Properties predicted by machine learning for materials that may not exist:

ML-r²SCAN with HSE06 band edges run on Mg2PbSe4 (Pnma), lead-on-magnesium antisite defect, at the defect's most favorable μ limit (remark: further charges may be stable) finished: formation energy with Fermi level at valence band top (charge 0) = 0.33 eV
ML-DFT (r2SCAN) run on Ag12Eu4HfNi3 (P-1) finished: volume = 20.0 Å³/atom